Values estimated by a neural network for possibly hypothetical materials:

ML-r2SCAN meta-GGA predicts that triclinic La2Er3Ru2(100) surface (P-1, #2) has a WF of 2.66 eV.